ML-r2SCAN+rVV10 gives stannite Cu2CdSnTe4(101)/HgO(100) (Pbcm) (remark: this method failed a lab check) a W_sep of 0.71 J m⁻².